| Crystal | Symmetry | Case | Method | Site-exchange energy for two neighboring atoms [eV] |
|---|---|---|---|---|
| Mn16Cu4Pt9Se3 | I-43m | Cu and Pt on each other's sites, charge: 0 | ML-r²SCAN | 0.03 |